Estimates for ideal, clean interfaces

ML-predicted r2SCAN+rVV10 gives the InGaAs$_{2}$(100) [zincblende (110)]/Si$_{2}$CN$_{4}$(100) interface an interface separation energy of 0.76 J m-2.
ML-predicted r2SCAN+rVV10 predicts that the V$_{3}$Sb(110)/Ba$_{2}$CaWO$_{6}$(112) interface (remark: this method failed a lab check: work of separation) has an interface separation energy of 2.5 J m-2.
ML-predicted r2SCAN+rVV10 gives the PdSb$_{2}$(111)/TbMg(111) interface an interface separation energy of 2.92 J m-2.
ML-predicted r2SCAN+rVV10 gives the LaNi$_{2}$(100)/TmMg(100) interface an interface separation energy of 2.81 J m-2.
ML-predicted r2SCAN+rVV10 predicts that the CaMg$_{2}$Bi$_{2}$(0001)/hexagonal MoTe$_{2}$(0001) interface has an interface separation energy of 0.38 J m-2.
ML-predicted r2SCAN+rVV10 predicts that the hexagonal CdSe(11-20)/rhombohedral Ga$_{2}$O$_{3}$(01-12) interface has an interface separation energy of 0.89 J m-2.
ML-predicted r2SCAN+rVV10 predicts that the LaB$_{6}$(111)/TiB(101) interface has an interface separation energy of 2.9 J m-2.
ML-predicted r2SCAN+rVV10 gives the Rh(111)/RbHoSe$_{2}$(11-20) interface (remark: this method failed a lab check: work of separation) an interface separation energy of 1.75 J m-2.
ML-predicted r2SCAN+rVV10 predicts that the Sr$_{4}$P$_{2}$O(001)/BaTe(100) interface has an interface separation energy of 0.99 J m-2.
ML-predicted r2SCAN+rVV10 predicts that the cubic LaAlO$_{3}$(110)/Sr$_{2}$B$_{2}$O$_{5}$(100) interface has an interface separation energy of 1.22 J m-2.
ML-predicted r2SCAN+rVV10 gives the VRh$_{3}$(110)/TlInS$_{2}$(0001) interface (remark: this method failed a lab check: work of separation) an interface separation energy of 1.85 J m-2.
ML-predicted r2SCAN+rVV10 predicts that the Al(100)/ZnSe$_{2}$(100) interface (remark: this method failed a lab check: work of separation) has an interface separation energy of 1.7 J m-2.
ML-predicted r2SCAN+rVV10 gives the Sc$_{4}$C$_{3}$(100)/Y$_{2}$Ti$_{2}$O$_{7}$(100) interface an interface separation energy of 2.56 J m-2.
ML-predicted r2SCAN+rVV10 predicts that the Na(110)/FeNi(001) interface has an interface separation energy of 1.21 J m-2.
ML-predicted r2SCAN+rVV10 predicts that the Ge(100)/NaNO$_{3}$(11-20) interface has an interface separation energy of 0.64 J m-2.
ML-predicted r2SCAN+rVV10 gives the RbTmS$_{2}$(10-11)/SnO$_{2}$(100) interface an interface separation energy of 0.67 J m-2.
ML-predicted r2SCAN+rVV10 predicts that the BaH$_{2}$(100)/Zn$_{3}$P$_{2}$(001) interface has an interface separation energy of 1.03 J m-2.
ML-predicted r2SCAN+rVV10 gives the YZn(110)/CaPtF$_{6}$(01-12) interface (remark: this method failed a lab check: work of separation) an interface separation energy of 4.64 J m-2.
ML-predicted r2SCAN+rVV10 gives the BaSnO$_{3}$(100)/GaP(110) interface an interface separation energy of 1.23 J m-2.
ML-predicted r2SCAN+rVV10 gives the CsAu(110)/ZrS$_{3}$(001) interface an interface separation energy of 0.39 J m-2.
ML-predicted r2SCAN+rVV10 gives the YbHg(110)/Sr$_{2}$GeSe$_{4}$(010) interface (remark: this method failed a lab check: work of separation) an interface separation energy of 1.38 J m-2.
ML-predicted r2SCAN+rVV10 gives the Cs(110)/hexagonal GaN(11-20) interface (remark: this method failed a lab check: work of separation) an interface separation energy of 0.76 J m-2.
ML-predicted r2SCAN+rVV10 gives the Nb$_{2}$AlC(0001)/RuAl(111) interface an interface separation energy of 5.34 J m-2.
ML-predicted r2SCAN+rVV10 gives the V$_{3}$Sb(100)/BaO(100) interface (remark: this method failed a lab check: work of separation) an interface separation energy of 1.52 J m-2.